# Estimates from a network trained on simulations for possibly hypothetical materials (not simulated directly)

[ML-r²SCAN] Mg3ZrBe3Al2Ga3 (Cm): solar absorptivity of the opaque material = 37.1 %
[ML-r²SCAN+rVV10] NaIn2MnF8 (P1): density-of-states mass of conduction electrons = 1.00 m0